Estimates for ideal, clean interfaces

gold (111) in contact with V-ended aluminium diboride-structured vanadium diboride (0001) by ML-r2SCAN+rVV10 (remark: this method has passed no lab check, and failed one on pairs that react) => work of separation 4.3 J/m²
TiIr<sub>3</sub> (110)/tantalum disilicide (10-10) by ML-r2SCAN+rVV10 => work of separation 5.97 J/m²
terbium nitride (100)/cobalt sulfarsenide (100) by ML-r2SCAN+rVV10 => work of separation 1.17 J/m²
Ba<sub>2</sub>ZnBi<sub>2</sub> (110)/CaIn<sub>2</sub>P<sub>2</sub> (0001) by ML-r2SCAN+rVV10 => work of separation 1.02 J/m²
zirconium monosulfide (001)/technetium (0001) by ML-r2SCAN+rVV10 => work of separation 2.27 J/m²
niobium phosphide (103)/CaPdF<sub>6</sub> (10-11) by ML-r2SCAN+rVV10 (remark: this method failed a lab check: work of separation) => work of separation 2.15 J/m²
antimony (0001) in contact with lithium niobate-structured lithium tantalate (11−20) by ML-r2SCAN+rVV10 (remark: this method failed a lab check: a work of adhesion's change between two substrates) => work of separation 0.34 J/m²
Zr<sub>2</sub>Ni (110)/titanium aluminum carbide 312 (0001) by ML-r2SCAN+rVV10 => work of separation 3.8 J/m²